Estimated by a model fitted to DFT

Compound	Theory	Remark	Interfacial work of separation [J m⁻²]
rhombohedral InSe(0001) on top of Ba2OTe(001)	estimated r2SCAN+rVV10	-	0.29
hexagonal CdSe(0001)B on top of InP(111)B	estimated r2SCAN+rVV10	-	1.07
AuSn(10-10) on top of Hf3Ge2(100)	estimated r2SCAN+rVV10	-	2.59
MoN(10−11)–Ir(111) interface	estimated r2SCAN+rVV10	this method has passed no lab check, and failed one on pairs that react	4.12